Surrogate-model predictions for real and hypothetical materials (not simulated directly)

ML-DFT-r2SCAN gives Pt3CuSi5 (C2/c) a real part of the dielectric constant at a wavelength of 633 nm of -4.0.